TiPt3 on CdSe(10-10) by ML-r2SCAN => energy per unit interface area 1.04 J/m2
CdSe(000-1)–VB interface by ML-r2SCAN => energy per unit interface area 1.86 J/m2
c-BN(001)–Cr3Si interface by ML-r2SCAN => energy per unit interface area 4.44 J/m2
InAlAs2(001)–LaGa2 interface by ML-r2SCAN => energy per unit interface area -0.24 J/m2
AlGaSb2(110)–Tm interface by ML-r2SCAN => energy per unit interface area -2.01 J/m2
NiSi2 on CdZnTe2(001) by ML-r2SCAN => energy per unit interface area 0.97 J/m2
α-Ga2O3(0001)–PdZn interface by ML-r2SCAN => energy per unit interface area 1.56 J/m2
Ge(110)–YRh2 interface by ML-r2SCAN => energy per unit interface area -0.03 J/m2